Q: What does ML-RPBE give for the (110) surface plane of MgNi2Sc (Fm-3m, #225)?
A: The adsorption energy of C by RPBE is 1.65 eV.

Task: estimate the ML-RPBE result for the (010) surface of Ba5BiI5 (C2/m).
Answer: adsorption energy of H by RPBE 0.14 eV

Q: What does an ML model of the study of adsorption in HSE06 (starting from r2SCAN+rVV10's structures) give for the (01-18) surface of La2Pd5Al12 (R-3m)?
A: The adsorption energy of CO by HSE06 is -1.13 eV.

Q: What does ML-RPBE give for the (10-11) surface of Sc2BeAl3 (R-3m)?
A: The adsorption energy of N by RPBE is -1.59 eV.

Q: What does ML-DFT-r2SCAN give for the (001) surface of Ni2InAl (P4/mmm)?
A: The adsorption energy of H by r2SCAN is -0.21 eV.

Task: estimate the ML-DFT-r2SCAN result for the (10-10) surface plane of Cs2AgC2 (P-3m1, #164).
Answer: adsorption energy of CO by r2SCAN -0.62 eV

Task: estimate the ML-RPBE result for the (001) surface of VWTe4 (P21212).
Answer: adsorption energy of H by RPBE 0.50 eV

Task: estimate the ML model of the study of adsorption in HSE06 (starting from r2SCAN's structures) result for the (100) surface plane of Ti3NbC4 (Cmmm, #65).
Answer: adsorption energy of Cl by HSE06 -0.68 eV

Q: What does an ML model of the study of adsorption in HSE06 (starting from r2SCAN's structures) give for the (112) surface plane of TiPd3Zn2 (P4/mmm, #123)?
A: The adsorption energy of OH by HSE06 is -1.44 eV.

Q: What does ML-DFT-r2SCAN give for the (131) surface plane of ZrFe3B2 (Fmm2, #42)?
A: The adsorption energy of COOH by r2SCAN is -2.40 eV.

Task: estimate the ML-RPBE result for the (11-20) surface plane of Sc3NbGa2 (P-3m1, #164).
Answer: adsorption energy of N by RPBE -2.51 eV

Task: estimate the ML-RPBE result for the (010) surface of Y2InAl2 (Cmmm).
Answer: adsorption energy of H by RPBE -0.33 eV

Task: estimate the ML-RPBE result for the (001) surface plane of HfPd7 (I4/mmm, #139).
Answer: adsorption energy of N by RPBE 0.84 eV

Task: estimate the ML model of the study of adsorption in HSE06 (starting from r2SCAN's structures) result for the (0001) surface plane of Ti2Fe2N (R-3m, #166).
Answer: adsorption energy of CO by HSE06 -2.18 eV

Q: What does ML-DFT-r2SCAN give for the (10-10) surface of Ba2Al3C4 (P63/mmc)?
A: The adsorption energy of H by r2SCAN is -0.80 eV.

Q: What does an ML model of the study of adsorption in HSE06+D4 (starting from r2SCAN's structures) give for the (11-20) surface plane of Ca3RuCu2 (P63/mcm, #193)?
A: The adsorption energy of F by HSE06+D4 is -2.80 eV.

Q: What does ML-DFT-r2SCAN give for the (201) surface plane of TaCo5Ga4 (P4/mmm, #123)?
A: The adsorption energy of O by r2SCAN is -1.68 eV.

Task: estimate the ML model of the study of adsorption in HSE06+D4 (starting from r2SCAN's structures) result for the (102) surface of YNiO (P4/nmm).
Answer: adsorption energy of NH3 by HSE06+D4 -1.05 eV

Task: estimate the ML-RPBE result for the (011) surface plane of SrLaCu4 (Imm2, #44).
Answer: adsorption energy of N by RPBE -0.60 eV

Q: What does ML-RPBE give for the (01-18) surface of EuHfN2 (R-3m)?
A: The adsorption energy of H by RPBE is -0.36 eV.

Q: What does ML-RPBE give for the (114) surface plane of Ca2Pd2Pt2P3 (I-4m2, #119)?
A: The adsorption energy of C by RPBE is 3.09 eV.

Task: estimate the ML model of the study of adsorption in HSE06+D4 (starting from r2SCAN+rVV10's structures) result for the (001) surface plane of Ca5MgSb2 (I4/mcm, #140).
Answer: adsorption energy of H by HSE06+D4 -0.87 eV

Task: estimate the ML-RPBE result for the (001) surface plane of LaGa3 (C2/m, #12).
Answer: adsorption energy of H by RPBE -0.09 eV

Task: estimate the ML-DFT-r2SCAN result for the (100) surface plane of Hf3TiPoTe (I-4, #82).
Answer: adsorption energy of O by r2SCAN -3.19 eV